Machine-learning estimates, not calculations

Compound & Theory & Remark & Work of separation [J/m²] \\
\hline
R-3c LaAlO3(11-20) on I-42d CuInS2(110) & ML-r2SCAN+rVV10 & - & 1.26 \\
RuAl(110)/Sr$_2$SnS$_4$(100) stack & ML-r2SCAN+rVV10 & this method failed a lab check: work of separation & 1.02 \\
CaZrO$_3$(001)/ZnSnP$_2$(110) stack & ML-r2SCAN+rVV10 & - & 1.19 \\
Ti$_3$AlN(110)/YPt$_3$(111) stack & ML-r2SCAN+rVV10 & - & 4.2 \\
ZrS(001)/BaSiF$_6$(10$\bar{1}$0) stack & ML-r2SCAN+rVV10 & this method failed a lab check: work of separation & 0.43 \\
hexagonal NbN(10$\bar{1}$0)/Mo$_3$Ge(110) stack & ML-r2SCAN+rVV10 & - & 3.53 \\
Cu$_3$Au(111) bonded to HfGeO$_4$(001) & ML-r2SCAN+rVV10 & this method failed a lab check: a work of adhesion's change between two substrates & 0.76 \\
SnS(100)/CaMg$_2$N$_2$(0001) stack & ML-r2SCAN+rVV10 & - & 0.55 \\
In(110)/YTaO$_4$(11$\bar{1}$) stack & ML-r2SCAN+rVV10 & this method failed a lab check: work of separation & 0.41 \\
orthorhombic BiVO$_4$(010)/AlGaN$_2$(100) [wurtzite (11-20)] stack & ML-r2SCAN+rVV10 & - & 2.22 \\
R-3m RbDyO2(0001) on Pna21 ZnSiN2(100) & ML-r2SCAN+rVV10 & - & 0.54 \\
Ga(010) bonded to Re-terminated ReB$_2$(0001) & ML-r2SCAN+rVV10 & this method has passed no lab check, and failed one on pairs that react & 3.63 \\